Surrogate-model predictions

[estimated r2SCAN] SiC in P63mc, cobalt hopping via vacancies, 4H, on Si's site, paired with a vacancy of Si, charge -1: kinetic barrier to long-range diffusion = 3.67 eV
[ML-r2SCAN] GaP, interstitially diffusing Pd, q = +2, zinc-blende: migration barrier = 0.8 eV
[surrogate r2SCAN] Al2O3, vacancy-assisted Si on O sites (with V_O) with charge -2, corundum: migration barrier = 4.96 eV
[ML-r2SCAN] Si in Fd-3m, Sn migration by the vacancy mechanism, diamond-cubic, on Si's site, paired with a vacancy of Si, charge +2: migration energy = 1.81 eV
[ML-estimated r2SCAN] zinc-blende CdTe, interstitially diffusing Pd in the +2 charge state: migration barrier = 0.57 eV
[ML-estimated r2SCAN] TiC in Fm-3m, Re migration by the vacancy mechanism, rock-salt, on Ti's site, paired with a vacancy of Ti: migration enthalpy = 5.22 eV
[ML-predicted r2SCAN] β-Ga2O3, Na_Ga–V_Ga pair in the -5 charge state: migration barrier = 1.97 eV
[surrogate r2SCAN] ZrO2, Ni_Zr–V_Zr complex in charge state +2, tetragonal: kinetic barrier to long-range diffusion = 3.52 eV
[ML-predicted HSE06] Y2O3 in Ia-3, B migration by the interstitial mechanism, bixbyite, charge -1: migration barrier = 1.86 eV
[ML-predicted r2SCAN] YOF in R-3m, mobile interstitial Be with charge +2, rhombohedral: migration barrier = 0.88 eV
[ML-predicted r2SCAN] HfO2 in P21/c, Se on interstitial sites in charge state -2, monoclinic: migration barrier = 2.05 eV
[ML-predicted r2SCAN] HfZrO4, interstitially diffusing Se in charge state 0, ordered ferroelectric: migration enthalpy = 0.88 eV
[surrogate r2SCAN] anatase TiO2, Sn_int with charge +2: hopping barrier for long-range diffusion = 1.22 eV
[ML-estimated r2SCAN] wurtzite GaN, Cr_int carrying total charge +2: migration barrier = 1.38 eV
[surrogate r2SCAN] ZnSe, Sn(i) in the +2 charge state, zinc-blende: activation energy for migration = 0.98 eV
[ML-predicted r2SCAN] ZnO in P63mc, Ag interstitial, q = +2, wurtzite: energy barrier for diffusion (excluding formation) = 0.54 eV
[estimated HSE06] rhombohedral LiTaO3, interstitial S atom carrying total charge -2: activation energy for migration = 1.19 eV
[estimated r²SCAN] gallium monoarsenide, vanadium diffusing interstitially, +1 charge state: migration barrier = 0.93 eV
[ML-HSE06] wurtzite AlN, I in interstitial configuration [+1]: migration energy = 1.61 eV
[surrogate HSE06] ZnTe in F-43m, Br migration by the interstitial mechanism, zinc-blende, charge -1: migration barrier = 0.94 eV
[ML-r2SCAN] Pt in Fm-3m, S migration by the vacancy mechanism, fcc, on Pt's site, paired with a vacancy of Pt: long-range migration barrier = 0.69 eV
[surrogate r2SCAN] TiSi2 in Fddd, vacancy-mediated Ca diffusion, C54, on Si's site, paired with a vacancy of Si: migration barrier = 1.85 eV
[ML-r2SCAN] Y3Al5O12 in Ia-3d, interstitial In atoms with charge +1, garnet: migration barrier = 0.67 eV
[ML-estimated DFT (r2SCAN)] β-Si₃N₄, diffusion of interstitial vanadium, charge state +3: migration barrier = 0.72 eV